Calculated results with some random noise added

crystal; symmetry; system; method; remark; result
bixbyite In2O3; Ia-3; Mo on In's site next to Sn on In's site; approximate HSE06; -; transition level above valence band (+3/+2) 2.46 eV
GaN; -; indium–calcium defect pair (InGa–CaGa); approximate HSE06; -; binding energy (positive if they attract) (Ca_Ga(0) + In_Ga(0) → Ca_Ga–In_Ga(0)) 0.25 eV
4H-CSi; -; titanium–sulfur defect pair (TiSi–SC); approximate HSE06; -; binding energy (positive if they attract) (Fermi level at mid-gap) 0.87 eV
zinc-blende SiGe; F-43m; vacancy of Ge next to a vacancy of Ge, an ordered alloy; approximate HSE06; "v_Ge–v_Ge(0) can rearrange into a lower defect; v_Ge–v_Ge(-1) can rearrange into a lower defect"; transition level below conduction band (0/-1) 0.17 eV
θ-Al2O3; -; magnesium–gallium defect pair (MgAl–GaAl); approximate HSE06; -; binding energy (positive if they attract) (between neutral defects) -0.34 eV
ferroelectric orthorhombic HfO2; -; yttrium–tantalum defect pair (YHf–TaHf); approximate HSE06; -; binding energy (positive if they attract) (Ta_Hf(+1) + Y_Hf(0) → Ta_Hf–Y_Hf(+1)) 0.16 eV
monoclinic O2Zr; -; yttrium–tantalum defect pair (YZr–TaZr); approximate HSE06; -; transition level below conduction band (+1/0) 5.05 eV
wurtzite AlN; P63mc; interstitial H next to interstitial N; approximate HSE06; -; binding energy (positive if they attract) (H_i(+1) + N_i(0) → H_i–N_i(+1)) 1.65 eV
rhombohedral perovskite AlLaO3; -; strontium–strontium defect pair (SrLa–SrLa); approximate HSE06; the host may rearrange around Sr_La–Sr_La(+1); binding energy (positive if they attract) (Fermi level at the valence band's top) 0.05 eV
WS2; P63/mmc; Sb migration by the interstitial mechanism, bulk 2H, charge 0, unpaired electrons: 1; approximate r2SCAN; r2SCAN's barrier changed by -0.34 eV from the smaller supercell to the larger, so it may not be converged in the cell's size; migration barrier (within the (0 0 1) plane) 0.26 eV
Si; -; vacancy-mediated nitrogen diffusion on the silicon sublattice, charge state 0, unpaired electrons: 1; approximate HSE06; The program warned of excitonic_instability at the lowest form or on the highest hop, so an electronic state may not be the lowest; migration barrier (in all three dimensions) 3.37 eV
β-N4Si3; -; oxygen–vacancy defect pair (O_i–V_Si); approximate HSE06; "v_Si–O_i(-4) may not be converged; v_Si–O_i can rearrange into a lower defect; v_Si can rearrange into a lower defect; the host may rearrange around O_i(-2)"; binding energy (positive if they attract) (v_Si(-2) + O_i(-2) → v_Si–O_i(-4)) -0.14 eV
ordered Hf0.5Zr0.5O2; Pc; silicon–magnesium defect pair (SiHf–MgHf), modeled as an ordered alloy; approximate HSE06; the host may rearrange around Mg_Hf–Si_Hf(0); binding energy (positive if they attract) (Mg_Hf(-1) + Si_Hf(+1) → Mg_Hf–Si_Hf(0)) 2.22 eV
hexagonal La2O3; -; oxygen divacancy (VO–VO); approximate HSE06; -; transition level below conduction band (+3/+2) 1.65 eV
InP; -; tin–oxygen defect pair (SnIn–OP); approximate HSE06; -; transition level above valence band (+2/0) 0.67 eV
beta-Ga2O3; C2/m; carbon–aluminum defect pair (CO–AlGa); approximate HSE06; -; binding energy (positive if they attract) (Al_Ga(0) + C_O(0) → Al_Ga–C_O(0)) -0.41 eV